Estimated by a model fitted to DFT

compound; theory; remark; result
I4/mcm Mo5Ge3(110) on Fm-3m NdTe(100); ML-predicted r²SCAN+rVV10; -; separation work 1.83 J m-2
hexagonal Hf5Si3(10-10) on α-Pt2Si(112); ML-predicted r²SCAN+rVV10; -; separation work 4.1 J m-2
film of CoAl(110) on Ti2N(101); ML-predicted r²SCAN+rVV10; this method has passed no lab check, and failed one on pairs that react; ideal work of separation (W_sep) 3.11 J m-2
cubic NdB6(111) on monoclinic ScAl3N4(010) [wurtzite (11-20)]; ML-predicted r²SCAN+rVV10; this method failed a lab check: work of separation; separation work 1.76 J m-2
film of Ce(001) on Ti-terminated Ti2SC(0001); ML-predicted r²SCAN+rVV10; this method has passed no lab check, and failed one on pairs that react; ideal work of separation (W_sep) 2.81 J m-2
Fddd TiGe2(111) on Pmc21 AlGaN2(010) [wurtzite (10-10)]; ML-predicted r²SCAN+rVV10; this method failed a lab check: work of separation; separation work 1.54 J m-2
cubic AuZn(111) on hexagonal Be(10-11); ML-predicted r²SCAN+rVV10; -; separation work 2.56 J m-2
film of Pd(001) on α-silicon nitride-type Si3N4(10−10); ML-predicted r²SCAN+rVV10; this method failed its lab check; ideal work of separation (W_sep) 2.64 J m-2
body-centered tetragonal In(001) on tetragonal ZnGa2S4(100); ML-predicted r²SCAN+rVV10; this method failed a lab check: work of separation; separation work 0.65 J m-2
film of Y(0001) on LaGaO3(010); ML-predicted r²SCAN+rVV10; this method failed a lab check: a work of adhesion's change between two substrates; ideal work of separation (W_sep) 3.86 J m-2
orthorhombic ScGe2(010) on zircon-type HfSiO4(101); ML-predicted r²SCAN+rVV10; this method failed a lab check: work of separation; separation work 1.51 J m-2
cubic K2PdCl6(110) on cubic Si(111); ML-predicted r²SCAN+rVV10; -; separation work 1.95 J m-2